Estimated by a model fitted to DFT

| crystal | symmetry | system | theory | result |
|---|---|---|---|---|
| TiO2 | - | +2 state of Fe on interstitial sites, rutile | ML-predicted r2SCAN | energy barrier for diffusion (excluding formation) 1.1 eV |
| GaP | F-43m | W interstitial, q = 0, zinc-blende | ML-predicted r2SCAN | migration barrier 1.22 eV |